Estimates for ideal, clean interfaces

Cd(0001) coating on Ti-terminated TiB2(0001) | ML-r2SCAN+rVV10 (remark: this method has passed no lab check, and failed one on pairs that react) | work of separation: 3.21 J/m2